Within ML-DFT (r2SCAN), monoclinic YAlGeO₅ in C2/c, no. 15 is found to have a static k value of 12.7.

Within ML-TASK, monoclinic beryllium molybdenum nitride (BeMoN₂) in P2₁/m, no. 11 is found to have a predicted band-gap energy of 0.47 eV.

Within ML-r2SCAN+rVV10, the Ta₂Si (112)/Ti (0001) interface (remark: this method failed a lab check) is found to have a reversible work per unit area to separate the interface into two free surfaces of 4.48 J/m2.

Within ML-DFT (r2SCAN), SrRuIrGa2 in I-4m2 is found to have a rigidity modulus of 38.9 GPa.

Sn (100) [I4₁/amd] deposited on HfSe₃ (101) [P2₁/m], lattice match 3 was studied in ML-r2SCAN+rVV10 with HSE06 band edges (remark: this method failed a lab check), where its n-type barrier height equals 0.72 eV.

Within ML-DFT (r2SCAN), amorphous Si₀.₄₄Mg₀.₃₁Y₀.₂₅Ox (remark: a learned potential made the glass) is found to have a ΔEf of -3.17 eV per atom.

amorphous Ge26Se67Te7 was studied in ML-r2SCAN with HSE06's shift (remark: a learned potential made the glass; this method failed a lab check), where its predicted Eg (Tauc) equals 1.58 eV.

the LaPO₄ (010)/CuZn (110) interface was studied in ML-r2SCAN+rVV10 with HSE06 band edges, where its n-type barrier height equals 3.58 eV.

The (101̄0) surface of hexagonal potassium tungsten telluride (KW₃Te₃) in P6₃/m, no. 176 was studied in ML-r2SCAN+rVV10, where its work function φ equals 2.99 eV.

Within ML-r2SCAN+rVV10, orthorhombic MnSiS₃ in Pnma, no. 62 (remark: without LO-TO splitting) is found to have a highest optical phonon frequency at Γ of 561 1/cm.

Within ML-DFT (r2SCAN), the (112) surface of tetragonal sodium zinc aluminum oxide (NaZn₂AlO₄) in I4̄2m, no. 121 is found to have a surface energy of 1.35 J/m2.

Within ML-DFT (r2SCAN), amorphous Sb68Ti32 oxide (remark: a learned potential made the glass) is found to have a ΔEf of -2.09 eV per atom.